Surrogate-model predictions

Q: What does surrogate r²SCAN+rVV10 give for a cubic Ir<sub>3</sub>Ge<sub>7</sub>(100)/tetragonal MnO<sub>2</sub>(100) junction (remark: this method failed a lab check: work of separation)?
A: The work of separation is 1.59 J/m².

Q: What does surrogate r²SCAN+rVV10 give for R-3m KLaO2(10-14) on Pnma CaTiO3(010)?
A: The work of separation is 2.52 J/m².